Estimates, from a fitted model

As a reference point, Cu2Ir2Br2O5 (space group P-4) has an ML-estimated average volume per atom of 15.82 Å³.
As a reference point, Nb3Ni3TbO12 has an ML-estimated average volume per atom of 10.32 Å³.